Values estimated by a neural network for known or invented materials (not first-principles results).

| crystal | space group | system | functional | ionization potential [eV] |
|---|---|---|---|---|
| Cs2Fe(SeO4)2·6H2O | P21/c | (010) surface, from the bulk band edges | ML-HSE06 | 5.27 |
| C11H15BF2(1-10) | P-1 | from the bulk band edges | ML-r2SCAN | 5.48 |
| Cu2Ba4Rb2Te3O15(10-17) | R3m | from the bulk band edges | ML-HSE06 | 4.41 |
| Sc3CoInS7 (scandium cobalt indium sulfide) | P6_3 | (11-20) face, from the bulk band edges | ML-HSE06 | 5.99 |
| Tl8TiO6 (thallium titanium oxide) | R-3 | (0001) face, from the bulk band edges | ML-r2SCAN | 4.49 |
| KH4C2PO6(10-1) | P2_1 | from the bulk band edges | ML-r2SCAN | 6.96 |
| NpPtSb (neptunium platinum antimonide) | F-43m | (100) face, from the bulk band edges | ML-HSE06 | 4.22 |
| AcIrH4 (actinium iridium hydride) | C2/c | (131) face, from the bulk band edges | ML-r2SCAN | 4.13 |